A (010) slab of zinc diphosphide in #14 was studied in ML-r2SCAN+rVV10, where its ionization potential (IP) equals 4.9 eV.
Within ML-r2SCAN+rVV10, a (111) slab of dysprosium diselenide in #129 is found to have a work function of 4.6 eV.
Within ML-HSE, Th2SiS in #139 is found to have a predicted E_gap of 0.0 eV.
S on P's site in IrP2 in P21/c was studied in ML-r2SCAN with HSE06 band edges (remark: further charges may be stable), where its trap level E_t − E_v (1+/0) equals 1.1 eV.
glassy 68.9TiO2·21.9SnO2·9.3In2O3 was studied in ML-r²SCAN (remark: a learned potential made the glass), where its static relative permittivity ε_r equals 23.
A neutral vacant oxygen site (Va(O)) in CeSi3O8 in #3 (O-rich) was studied in ML-r²SCAN, where its ΔE_f equals 3.4 eV.
Li2NdB3H14 in #2 was studied in ML-r²SCAN, where its formation energy from the elements equals -0.4 eV atom⁻¹.
Within ML-r²SCAN, La12Y2Si5Ag3B3 in #11 is found to have a plasma energy of 1.2 eV.
Within ML-r²SCAN, Ga7Ag3Pd4Au in #99 is found to have a predicted E_gap of 0.0 eV.
an AgBr(110)/ZnSe(110) heterostructure was studied in ML-r2SCAN+rVV10 with HSE06 band edges, where its VBO (film − the substrate) equals -0.3 eV.
Zr6PtSn2 in #189 was studied in ML-r²SCAN, where its formation energy from the elements equals -0.6 eV atom⁻¹.
Within ML-r²SCAN, a (301) slab of Co5Ni4 in #139 is found to have a work function of 5.0 eV.
Within ML-r²SCAN, the (100) surface of InNb6N8 in Fm-3m is found to have a surface formation energy of 1.1 J/m^2.
Within ML-r²SCAN, Zr3PdPtAuZn3 in P-6 is found to have a plasma energy of 3.3 eV.
Within ML-HSE, a (110) slab of C13H12BrN3O4 in #9 (from the bulk band edges) is found to have an ionization potential (IP) of 6.2 eV.
Within ML-r²SCAN, a neutral vacant nickel site (Va(Ni)) in BaNi4Au8 in #139 (Ni-rich) is found to have a ΔE_f of 0.3 eV.
A (110) slab of TiCo2Nb in #71 was studied in ML-r2SCAN+rVV10, where its work function equals 4.2 eV.
Within ML-HSE, SbAgF6 in P-1 is found to have an optical dielectric constant of 2.2.
A (11-20) slab of Mn6InSb in #187 was studied in ML-r²SCAN, where its work function equals 4.0 eV.
Within ML-r2SCAN+U and HSE06, Fe2Cu2Ni2P8O25 in C2/c is found to have an optical dielectric constant of 2.8.
1L Bi2Te3 supported on Ag(100) was studied in ML-r2SCAN+rVV10, where its rigid work of separation equals 0.8 J/m^2.
Thallium substituting for titanium (Tl(Ti)) in Pb3ZrTi2O9 in #25 was studied in ML-r2SCAN with HSE06 band edges (remark: further charges may be stable), where its trap level E_t − E_v (0/1-) equals 0.4 eV.
Within ML-r²SCAN, a (100) slab of dinickel boride in #70 is found to have a surface formation energy of 2.6 J/m^2.
Within ML-r²SCAN, potassium tetraoxotechnetate(VII) in #88 is found to have a predicted E_gap of 3.6 eV.
Within ML-r²SCAN, Al with Zr in solid solution (700 K) is found to have a Gibbs free energy of grain boundary segregation of -0.4 eV.
Within ML-r²SCAN, largely disordered Al3Mo on amorphous ZrO2 (remark: a learned potential made the glass; this method failed a lab check) is found to have an effective workfunction Φ_eff of 3.7 eV.
Within ML-r2SCAN+rVV10, CaAu4Sb12 in #204 is found to have a bulk modulus K of 69 GPa.
Within ML-r2SCAN+rVV10, wurtz-stannite Ag2CdSnS4 is found to have an effective mass of electrons of 0.15 m0.
Within ML-r²SCAN, BeInBS4 in #82 is found to have a modulus of elasticity in shear of 38 GPa.
Within ML-r2SCAN+rVV10, CoAl(110)/CuAl2-type Ni2B(101) (remark: this method failed a lab check) is found to have a reversible work per unit area to separate the interface into two free surfaces of 4.2 J/m^2.
Platinum substituting for cadmium (Pt(Cd)) in HgCdO2 in #166 was studied in ML-r2SCAN with HSE06 band edges (remark: further charges may be stable), where its trap level E_t − E_v (1+/0) equals 1.4 eV.
Sr4CuSn8 in #25 was studied in ML-r²SCAN, where its formation energy from the elements equals -0.5 eV atom⁻¹.